Estimates, from a fitted model

# ML-estimated a lattice parameter [Å]
YAuSb (#194) = 4.518
Lu0.3Pr0.7VO4 (#141) = 7.38
GdTlS2 (#166) = 4.027
SnAlMnRh (#225) = 6.49
LaRuVO (P4/nmm) = 4.320
LuNi2Sn0.2Si0.8 (#225) = 7.18
LaAl3Dy4O12 (R32) = 8.46
chalcopyrite BeSnP2 = 5.415